A machine-learned model estimated all of the following values to approximate the stated functional; they are not calculations or measurements. Some random noise has been added.

The work of separation (relaxed, with the impurity staying on whichever surface gives the lower energy) that ML-predicted r2SCAN assigns to the In(101)/Nb-ended Nb2AlC(0001) (211 MAX structure) interface with 1/2 ML of S (remark: not checked against measurements) is 1.0 J/m².
We consider ReB2(11-20) (rhenium diboride structure) coated with Ag(111), with 13.4 atoms of Mg per square nanometre at the boundary (remark: this method has passed no lab check, and failed one on pairs that react), for which the ML-predicted r2SCAN+rVV10 relaxed interfacial work of separation is 2.7 J/m2.
We report the ML-predicted r2SCAN relaxed separation work for a layer of Ag(111) on a substrate of tugarinovite-type MoO2(010) with 3.7 atoms/nm² of Mg sandwiched between them (remark: not checked against measurements) as 1.0 J/m².
The ML-predicted r2SCAN+rVV10 functional places the film-substrate work of separation (including relaxation, with the impurity remaining on the surface where it is more stable) for a layer of Ir(111) on a substrate of rutile-type OsO2(110) with a sheet density of 1.2e15 P atoms per cm² sandwiched between them (remark: this method has passed no lab check, and failed one on pairs that react) at about 1.84 J/m2.
With ML-predicted r2SCAN+rVV10, the impurity-modified work of separation for Pb(111)/NaCl(001) (rock salt structure) with 6.5e14 atoms/cm² of Mg between film and substrate (remark: this method failed a lab check: a work of adhesion's change between two substrates) is about 0.4 J/m².
